SrGa4O7 in C2/c, O vacancy, in the growth that favours it most; ML-r²SCAN with HSE06 band edges (remark: further charges may be stable); energy of defect formation with the Fermi level at the gap centre 0.16 eV